Estimated by a model fitted to DFT

With ML-predicted HSE06, we obtain for a single Br atom replacing N and Zr at a site normally held by B side by side in h-BN (P63/mmc) a binding energy (attraction positive) for Br_N(0) + Zr_B(0) → Br_N–Zr_B(0) of 1.75 eV. Calculations on vacancy-mediated Be_Hf (V_Hf partner) carrying total charge -6 in HfO2 (monoclinic) with ML-predicted HSE06 yield a migration energy of 2.13 eV. With ML-HSE06, we obtain for Li on Al's site next to Si on Al's site in α-Al2O3 (remark: shallow levels aren't counted) a -1/-3 charge-state transition energy above the VBM of 7.77 eV. Calculations on the C_N-C_N pair in β-Si3N4 (P63/m) with ML-estimated HSE06 yield a binding energy with the Fermi level at mid-gap of -0.53 eV. Calculations on migration of interstitial Ru in ZrO2 (P21/c) (monoclinic, charge +3) with ML-estimated r2SCAN yield a rate-limiting migration barrier of 3.23 eV. Calculations on the Sc_Zn–V_Zn complex in charge state -1 in zinc-blende ZnS with surrogate r2SCAN yield a rate-limiting migration barrier of 1.42 eV. Calculations on a nearest-neighbor pair of zirconium substituting for silicon and an In_Si substitution in silicon with surrogate HSE06 yield a pair binding energy (In_Si(-1) + Zr_Si(0) → In_Si–Zr_Si(-1)) of -0.02 eV. With ML-predicted HSE06, we obtain for F occupying one C site directly beside the Sn-on-C substitution in 4H-SiC a Fermi-level-dependent binding energy at mid-gap of 1.52 eV. Calculations on an In_B substitution paired with a H atom at an interstitial site in zinc-blende BAs with surrogate HSE06 (remark: shallow levels aren't counted) yield a thermodynamic charge transition level (+1/0) from the valence band of 0.88 eV. With ML-HSE06, we obtain for Fe in place of one Zn atom next to a Zn atom at an interstitial site in wurtzite ZnO a pair binding energy at total charge +2 of 0.76 eV. With ML-predicted HSE06, we obtain for the La_Ga-V_Ga complex in wurtzite GaN (P63mc) (remark: shallow levels aren't counted) a -1/-2 charge-state transition energy above the VBM of 1.98 eV. Calculations on the nearest-neighbour configuration of one Mg atom in place of a host Si atom and the N interstitial in alpha-quartz SiO2 with estimated HSE06 (remark: shallow levels aren't counted) yield a transition level for -1/-2 relative to the VBM of 5.62 eV.